These calculated values have been blurred a little, so none is exact.

Here the E_seg,min for vanadium in Ag at 600 K is given by approximate r²SCAN as -0.09 eV.
Applied to Si solute in Mo at 600 K, approximate r²SCAN gives the E_seg,min as -1.7 eV.
Entry for Ga solute in Pd at 650 K: approximate r²SCAN E_seg,min = about -0.5 eV.
For a system consisting of Mn solute in Ti at 400 K, the approximate r²SCAN E_seg,min is -0.37 eV.
The E_seg,min that approximate r²SCAN assigns to Bi in Ni at 550 K is about -1.5 eV.
Note that the approximate r²SCAN E_seg,min for Br solute in Ir at 400 K is -2.5 eV.
Approximate r²SCAN E_seg,min for Li solute in Ru at 700 K: -0.78 eV.
For Hg solute in W at 750 K, we find the approximate r²SCAN E_seg,min to be -2.15 eV.
When Si solute in Ag at 550 K is treated with approximate r²SCAN, the E_seg,min is about -0.88 eV.
In the case of the Sc impurity in HCP Co at T = 850 K, the E_seg,min from approximate r²SCAN is -0.7 eV.
Our approximate r²SCAN estimate of the E_seg,min for Mg solute in Rh at 600 K is -0.6 eV.
For reference, the approximate r²SCAN E_seg,min for Se solute in Ti at 900 K is -1.0 eV.
